Throughout this document, values are a machine-learned model's estimates of what the named functional would produce, not calculations or measurements. Some random noise has been added.

At the ML-predicted r2SCAN level, the dopant segregation energy (best interface site relative to the semiconductor interior, negative if the interface is preferred) for B occupying one Si site placed at the La3In-on-Si(001) interface (remark: an idealized interface) is -0.70 eV.
The table lists the ML-predicted r2SCAN relaxed adhesion energy (work per area to split the interface, minimized over which surface keeps the impurity) for V-ended aluminium diboride-type VB2(0001) covered first with 8.6 atoms of F per square nanometre and then with Tl(0001) (remark: not checked against measurements) as about 0.43 J/m2.
If ML-predicted r2SCAN is used for an interface between TaC and Si(001) containing a single Cl interstitial (remark: an idealized interface), the resulting interface segregation energy (lowest-energy interface site minus semiconductor bulk site) is -3.8 eV.
The value we adopt for the ML-predicted HSE06 association energy (energy released on pairing, with all species neutral) of W substituting for Ge directly beside Hf occupying one Ge site in SiGe, ordered as zinc blende (the real alloy is random) is about 0.47 eV.
Our ML-predicted HSE06 estimate of the incremental interstitial binding energy for the complex formed when O at an interstitial site joins the Sb4V complex in silicon (remark: all defects neutral) is about 0.6 eV.
Next is the 1NN complex of Sr at a site normally held by Ge with a substitutional F atom in germanium, where ML-predicted HSE06 puts the binding energy (cost of moving the two defects far apart, all species neutral) at about 3.5 eV.
In ML-predicted r2SCAN, the interfacial segregation energy associated with a single Cr interstitial at an interface site in the Cr3Si/Si(001) stack (remark: an idealized interface) is -2.44 eV.
The ML-predicted HSE06 number for the defect binding energy (pair and separate parts all uncharged, positive means bound) of a single Zr atom replacing Si as a nearest neighbour of the Sb-on-Si substitution in SiGe, ordered as zinc blende (the real alloy is random) is 0.5 eV.
We consider germanium containing an extra Ru atom between lattice sites attached to a complex of one vacancy and four Sn on adjoining lattice sites, for which the ML-predicted HSE06 interstitial detachment energy (cost of moving the added interstitial far from the cluster, all species neutral) is about 1.76 eV.
In the case of a pair of adjacent defects in WSe2 (P63/mmc) comprising As on the W sublattice and a single W vacancy, the defect-pair binding energy (all species neutral, positive for attraction) from ML-predicted HSE06 is 0.52 eV.
For the dopant segregation energy (best interface site relative to the semiconductor interior, negative if the interface is preferred) for an extra F atom between lattice sites in the interfacial region of amorphous ScTaO4/SiGe(001) (remark: an idealized interface; a learned potential made the glass), the ML-predicted r2SCAN value is -1.5 eV.
The ML-predicted HSE06 prediction for the neutral-pair binding energy (positive when the pair is more stable than its separate neutral parts) of Zn at a site normally held by Ge directly beside an extra Zr atom between lattice sites in germanium is 2.1 eV.
The ML-predicted r2SCAN result for the interfacial work of separation of Ru(0001) deposited over H at an areal density of 3.4 nm^-2 on β-silicon nitride-type Si3N4(10-10) (remark: not checked against measurements) is 1.3 J/m2.
Method: ML-predicted r2SCAN; property: bulk-to-interface segregation energy; structure: the amorphous B0.9Hf0.1O1.55/Si(001) interface with the N interstitial (remark: an idealized interface; a learned potential made the glass); value: -1.7 eV.
Result for a defect pair in silicon with the Al_i defect next to Ca occupying one Si site, ML-predicted HSE06 level, defect binding energy (pair and separate parts all uncharged, positive means bound): 2.84 eV.
This section concerns the interface between Ru(0001) and BaSO4(100) (baryte structure) containing N at 0.71 monolayer coverage (remark: this method failed a lab check: a work of adhesion's change between two substrates), whose interfacial work of separation (both surfaces relaxed, impurity retained by the one that binds it more strongly) in ML-predicted r2SCAN+rVV10 is 0.44 J/m².
Our ML-predicted r2SCAN estimate of the segregation energy per atom (most stable interface position minus a position inside the semiconductor) for BaSi on Si(001) with the Te_Si substitutional defect at the interface (remark: an idealized interface) is -3.3 eV.
Result for the interface between Ag(111) and Al2O3(0001) (corundum structure) containing an amount of C equivalent to 0.16 ML (remark: not checked against measurements), ML-predicted r2SCAN level, work of separation after relaxation: 0.50 J/m2.
